# Approximate values from a learned model for known or invented materials

amorphous Hf65Sc25Zr10 oxynitride with 10% N by ML-r²SCAN (remark: a learned potential made the glass) → dielectric constant κ (static) 21
amorphous Si80C8N7B5 at 2.233 g/cm³ by ML-r²SCAN (remark: a learned potential made the glass) → dielectric constant κ (static) 17
amorphous 31.6B2O3·35.5SrO·32.9SiO2 by ML-r²SCAN (remark: a learned potential made the glass) → dielectric constant κ (static) 6.7
a-Ge27Sb38Te35 by ML-r²SCAN (remark: a learned potential made the glass) → dielectric constant κ (static) 40
amorphous Ag37Ge9Te54 by ML-r²SCAN (remark: a learned potential made the glass) → dielectric constant κ (static) 27
amorphous 78.7ZnO·12.4In2O3·9WO3 by ML-r²SCAN (remark: a learned potential made the glass) → dielectric constant κ (static) 15
amorphous Ga47Te53 by ML-r²SCAN (remark: a learned potential made the glass) → dielectric constant κ (static) 16
amorphous 77.4SiO2·7.5B2O3·15.1BaO by ML-r²SCAN (remark: a learned potential made the glass) → dielectric constant κ (static) 5.5